Task: estimate the ML-r2SCAN on a learned potential's paths result for Sb migration by the interstitial mechanism in TaSb (I41md) (path: the easiest).
Answer: activation energy for migration 0.7 eV